formula & method & remark & separation work [J m-2] \\
\hline
Mg$_3$NF$_3$(100)/MgO(100) junction & ML-r2SCAN+rVV10 & this method failed a lab check & 2.1 \\
CaF$_2$(111)/LaSn$_3$(100) junction & ML-r2SCAN+rVV10 & this method failed a lab check & 0.6 \\
Ni(111)/Ca$_4$P$_2$O(001) junction & ML-r2SCAN+rVV10 & this method failed a lab check & 1.6 \\
tetragonal MoO$_2$(100)/SiC$_2$N$_4$(100) junction & ML-r2SCAN+rVV10 & this method failed a lab check & 1.3 \\